Approximate values from a learned model for real and hypothetical materials (not simulated directly).

[ML-r2SCAN+rVV10] Hg6Ac3Te5As (Cmmm, No. 65): bulk modulus K = 45 GPa